| crystal | space group | system | theory | result |
|---|---|---|---|---|
| monoclinic Tm2MgB4O10 | P21/c, no. 14 | at T = 300 K | ML-r2SCAN | phonon thermal conductivity of the isotopically pure crystal 8 W/(m K) |
| SrCa3S4 | Cmmm | - | ML-r2SCAN | isotopically pure average lattice thermal conductivity at room temperature (r2SCAN, BTE) 11 W/(m K) |
| monoclinic Sr2TiNiO6 | C2/m, no. 12 | at T = 300 K | ML-r2SCAN | phonon thermal conductivity of the isotopically pure crystal 4 W/(m K) |
| triclinic KAl7As6O22 | P-1, no. 2 | at T = 300 K | ML-r2SCAN | phonon thermal conductivity of the isotopically pure crystal 7 W/(m K) |
| La4As2Se3 | Immm | at 300 K | ML-r2SCAN+rVV10 | phonon thermal conductivity of the isotopically pure crystal 6 W/(m K) |
| rhombohedral SnSi3S4 | R3m, no. 160 | - | ML-r2SCAN+rVV10 | isotopically pure average lattice thermal conductivity at room temperature (r2SCAN, BTE) 5 W/(m K) |
| Na5La2Y3O10 | Cmcm | - | ML-r2SCAN+rVV10 | isotopically pure average lattice thermal conductivity at room temperature (r2SCAN, BTE) 3 W/(m K) |
| trigonal Cs3ScV2O8 | P-3m1, no. 164 | temperature: 300 | ML-r2SCAN | isotopically pure average lattice thermal conductivity at room temperature (r2SCAN, BTE) 1.2 W/(m K) |
| monoclinic Tl3Bi3Sb4P2S18 | Cm, no. 8 | at T = 300 K | ML-r2SCAN | phonon thermal conductivity of the isotopically pure crystal 0.4 W/(m K) |
| rhombohedral Ni2Mo3Ru2O10 | R-3m, no. 166 | at T = 300 K | ML-r2SCAN | phonon thermal conductivity of the isotopically pure crystal 20 W/(m K) |
| Li2PbMgO4 | Pmn21 | - | ML-r2SCAN | isotopically pure average lattice thermal conductivity at room temperature (r2SCAN, BTE) 10 W/(m K) |
| Ba4OSe3 | Pmm2 | - | ML-r2SCAN | isotopically pure average lattice thermal conductivity at room temperature (r2SCAN, BTE) 1.8 W/(m K) |
| orthorhombic Mn2O3 | Ibca, no. 73 | at T = 300 K | ML-r2SCAN | phonon thermal conductivity of the isotopically pure crystal 14 W/(m K) |
| tetragonal SrAs4 | P41212, no. 92 | - | ML-r2SCAN | isotopically pure average lattice thermal conductivity at room temperature (r2SCAN, BTE) 0.8 W/(m K) |
| orthorhombic C14H14S2 | Pca21, no. 29 | at T = 300 K | ML-r2SCAN+rVV10 | phonon thermal conductivity of the isotopically pure crystal 1.6 W/(m K) |
| Rb2CdSnS4 | I-42m | - | ML-r2SCAN+rVV10 | isotopically pure average lattice thermal conductivity at room temperature (r2SCAN, BTE) 1.6 W/(m K) |